Estimates, from a fitted model

# ML-estimated band-gap energy [eV]; ML-estimated volume per atom [Å³]; ML-estimated melting point [kelvin]; ML-estimated Debye temperature [kelvin]; ML-estimated bulk modulus [GPa]
YNaSiSe$_{4}$ = 2.70, 25.9, 1184, 211, 31
CoCu$_{1.6}$Cd$_{0.4}$O$_{3}$ = 1.27, 10.80, 1342, 345, 120
Na8Si2Pd3O11 = 2.16, 12.98, 1223, 400, 65
K$_{1.25}$Sb$_{0.1}$Bi$_{7.15}$Zn$_{3.5}$Se$_{15}$ = 0.87, 27.6, 1024, 167, 33
Cu3As0.27Sb0.73S4 = 1.00, 19.36, 931, 307, 74
NaYbP$_{2}$S$_{5.4}$O$_{0.6}$ = 1.97, 21.6, 1054, 235, 32
Hg$_{0.3}$Cd$_{0.7}$Te = 0.73, 33.5, 1156, 150, 40
Ga$_{2}$Ag$_{2}$Te$_{3}$Se = 1.33, 28.2, 1023, 184, 44
BaGeN2 = 3.27, 16.29, 1734, 344, 100
W$_{3}$HfO$_{8}$ = 1.10, 11.29, 2022, 445, 230
Ag$_{2}$O$_{0.8}$Se$_{0.2}$ (P2$_{1}$2$_{1}$2$_{1}$) = 0.73, 15.94, 1145, 174, 80
Co0.8Sr0.2S2 = 0.82, 16.33, 1313, 423, 90
Cs$_{3}$Si$_{3}$B$_{9}$MoO$_{23}$ = 3.47, 13.13, 1290, 450, 53
Bi$_{1.5}$Sb$_{0.5}$Te$_{0.31}$Se$_{2.69}$ = 0.36, 28.5, 943, 178, 44
Li$_{0.12}$Rb$_{0.88}$AsS$_{2}$ = 2.25, 28.1, 699, 174, 15
Rb$_{0.8}$Fe$_{1.6}$Se$_{0.9}$O$_{0.1}$S = 0.89, 23.5, 1192, 207, 27
Al$_{2}$Sr$_{3}$As$_{4}$ = 1.57, 26.7, 1646, 273, 50
Ca₃MnIrO₆ (C2/c) = 0.79, 12.28, 1699, 396, 130
Fe1.36Si0.64P2S6 = 1.86, 20.0, 991, 278, 34
Mg$_{2}$K$_{2}$Se$_{3}$ = 3.23, 28.5, 1300, 232, 28
SnCa$_{3}$S$_{5}$ (Pnma) = 2.46, 25.0, 1497, 297, 44
BiCd$_{2}$Na$_{2}$As$_{3}$ = 0.62, 25.1, 872, 180, 37
Ge$_{0.5}$Sn$_{0.5}$O$_{2}$ = 3.98, 10.64, 1726, 614, 220
Ba$_{2}$Zn$_{0.8}$Mg$_{0.2}$S$_{3}$ = 3.26, 26.7, 1648, 254, 49